Predictions of a model fitted to DFT for known or invented materials

Within ML-r2SCAN, the (011) facet of triclinic MgLaSrSbO6 (P-1) (from the bulk band edges) is found to have an E_vac − E_VBM of 4.81 eV.

Within ML-HSE06, the (001) facet of tetragonal Zn2HgMgTe4 (I-42m) (from the bulk band edges) is found to have an E_vac − E_VBM of 5.60 eV.